According to ML-HSE06, orthorhombic RbTaTeO₆ (Imma) has a predicted band gap of 4.30 eV.